Machine-learning estimates, not calculations

{"compound": "Fm-3m ThGe(100) on I-42m Cu2ZnGeSe4(001)", "method": "ML-r²SCAN+rVV10", "remark": "this method failed a lab check: work of separation", "interfacial work of separation [J m-2]": 1.16}
{"compound": "film of Ag (111) on TaRu (101)", "method": "ML-r²SCAN+rVV10", "interfacial work of separation [J m-2]": 2.87}
{"compound": "film of Y2C (0001) on YPd3 (111)", "method": "ML-r²SCAN+rVV10", "interfacial work of separation [J m-2]": 2.76}
{"compound": "film of DyH2 (110) on Li (110)", "method": "ML-r²SCAN+rVV10", "interfacial work of separation [J m-2]": 1.07}
{"compound": "film of ZrTe (10-11) on Ir2Si (010)", "method": "ML-r²SCAN+rVV10", "interfacial work of separation [J m-2]": 3.29}
{"compound": "film of Nb2AlC (0001) on MoN (11-20)", "method": "ML-r²SCAN+rVV10", "interfacial work of separation [J m-2]": 4.42}
{"compound": "film of Pt2B (0001) on BaTiF6 (10-10)", "method": "ML-r²SCAN+rVV10", "remark": "this method failed a lab check: work of separation", "interfacial work of separation [J m-2]": 0.41}
{"compound": "film of MoP (10-11) on AuZn (100)", "method": "ML-r²SCAN+rVV10", "interfacial work of separation [J m-2]": 3.02}
{"compound": "film of NdCd (100) on Nb3Te (100)", "method": "ML-r²SCAN+rVV10", "interfacial work of separation [J m-2]": 3.21}
{"compound": "film of LaCuO3 (01-12) on HfB2 (11-20)", "method": "ML-r²SCAN+rVV10", "interfacial work of separation [J m-2]": 4.54}
{"compound": "film of Cu2SiSe3 (010) on NdGaO3 (001)", "method": "ML-r²SCAN+rVV10", "interfacial work of separation [J m-2]": 1.42}
{"compound": "film of Ir (111) on Li2O (111)", "method": "ML-r²SCAN+rVV10", "remark": "this method failed a lab check: a work of adhesion's change between two substrates", "interfacial work of separation [J m-2]": 0.83}